Rough figures, taken from calculations and perturbed at random.

The table lists the approximate r2SCAN (VASP, unrelaxed) electron Schottky barrier shift Δφ_Bn for the selenium dopant replacing germanium at site 6 of plane 1, next to 3 Ti, 3 Ge and 2 Si atoms, in an amorphous Ti0.50(Si,Ge)0.50 contact to Si0.5Ge0.5 (wide sample 3) as -0.15 eV.
[approximate r2SCAN+rVV10 with HSE06 band edges] The VBO (TeO3 − RuSi) for the TeO3(10-11)/RuSi(100) heterojunction is about -3.6 eV.
For an oxygen self-interstitial in hexagonal lanthanum oxide, the metastable (+1/0) donor level below the conduction band at the approximate HSE06 level of theory is about 4.5 eV.
Entry for Zn on Al's site next to Zn on Al's site in alpha-Al2O3 (R-3c): approximate r2SCAN (+2/+1) double donor level above the valence band = about -0.8 eV.
For a pair made of the hydrogen interstitial and oxygen-site carbon in HZO (Pc, an ordered alloy), the metastable (+4/+3) transition level below the conduction band expected from approximate HSE06 is 4.12 eV.
Approximate HSE06 | a pair made of an oxygen vacancy and gallium-site zinc in β-gallium oxide | complex binding energy (> 0 is attractive) for neutral defects | about 2.3 eV
If you need the VBO (CdTe − GaPO4) for F-43m CdTe(111)B on P3121 GaPO4(0001), approximate r2SCAN+rVV10 with HSE06 band edges gives 4.3 eV.
Result for Na migration by the interstitial mechanism in Si3N4 (P63/m, β-phase, charge +1), approximate r2SCAN level, barrier to migration in the [0 0 1] direction: 0.44 eV.
The approximate PBE0 prediction for the (-1/-3) transition level above the valence band of a pair made of the hydrogen interstitial and zirconium-site calcium in monoclinic zirconia (P21/c) is about 5.14 eV.
Next is S migration by the vacancy mechanism in TiN (Fm-3m, rock-salt, on N's site, paired with a vacancy of N), where approximate r2SCAN puts the peak energy of the highest guest-atom jump at 3.98 eV.
For a system consisting of Cl_{i} migration in bulk 2H-tungsten diselenide (1- charge state) (remark: r2SCAN's barrier changed by -0.29 eV from the smaller supercell to the larger, so it may not be converged in the cell's size), the approximate r2SCAN 2D migration barrier in the (0 0 1) plane is about 1.7 eV.
